ML-r2SCAN+rVV10 gives the Sn (100)/β-YF3-structured YF3 (001) interface (remark: this method failed a lab check) an interface separation energy of 0.41 J/m².
ML-r2SCAN+rVV10 predicts that the Al (111)/orthorhombic perovskite-structured LaInO3 (001) interface (remark: this method failed a lab check) has an interface separation energy of 1.81 J/m².
ML-r2SCAN+rVV10 predicts that the Ni (111)/Ca-terminated orthorhombic perovskite-structured CaZrO3 (010) interface (remark: this method failed a lab check) has an interface separation energy of 1.38 J/m².
ML-r2SCAN+rVV10 gives Pd(001) on CaWO4(112) (scheelite structure) (remark: this method failed a lab check) an interface separation energy of 0.80 J/m².
ML-r2SCAN+rVV10 predicts that the Au (001)/GeO2 (101) (rutile type) interface (remark: this method failed a lab check) has an interface separation energy of 0.93 J/m².
ML-r2SCAN+rVV10 gives the TiAl (101)/ζ-Fe2N-structured W2C (111) interface (remark: this method failed a lab check) an interface separation energy of 3.80 J/m².
ML-r2SCAN+rVV10 gives the Au (001)/Ga-terminated 211 MAX-structured Ti2GaC (0001) interface (remark: this method failed a lab check) an interface separation energy of 2.76 J/m².
ML-r2SCAN+rVV10 gives RuAl(110) on CeO2(110) (fluorite structure) (remark: this method failed a lab check) an interface separation energy of 1.83 J/m².
ML-r2SCAN+rVV10 gives Cu(111) on BaWO4(101) (scheelite structure) (remark: this method failed a lab check) an interface separation energy of 0.48 J/m².
ML-r2SCAN+rVV10 predicts that the Be (0001)/cubic perovskite-structured SrVO3 (110) interface (remark: this method failed a lab check) has an interface separation energy of 1.36 J/m².
ML-r2SCAN+rVV10 predicts that the Pb (001)/orthorhombic perovskite-structured LaScO3 (010) interface (remark: this method failed a lab check) has an interface separation energy of 0.94 J/m².
ML-r2SCAN+rVV10 gives Ca(111) on KCl(001) (rock salt structure) (remark: this method failed a lab check) an interface separation energy of 0.22 J/m².